Values estimated by a neural network for possibly hypothetical materials.

trigonal Ba2Ca3Zn5Se10 (#156)
functional: ML-r²SCAN
electronic permittivity by r2SCAN: 5.89